Estimates for ideal, clean interfaces

crystal, functional, interface separation energy [J m⁻²]
PrMg₂(100) [Fd-3m] grown on Zr₂Ni(110) [I4/mcm], ML-r2SCAN+rVV10, 2.6